Surrogate-model predictions

[estimated HSE06] monoclinic ZrO2 (space group P21/c), Ga on Zr's site next to a vacancy of Zr (remark: shallow levels aren't counted): ε(3-/1-) − Ev = 2.08 eV
[surrogate r2SCAN] wurtzite beryllia (space group #186), diffusion of interstitial Nb, charge state 0: migration barrier = 1.77 eV
[surrogate HSE06] hexagonal lanthanum(III) oxide (space group #164), v_O-mediated Cl_O diffusion, charge state +1: migration barrier = 1.91 eV
[ML-HSE06] 4H-SiC (space group P63mc), Y on C's site next to interstitial N (remark: shallow levels aren't counted): ε(1-/0) − Ev = 2.48 eV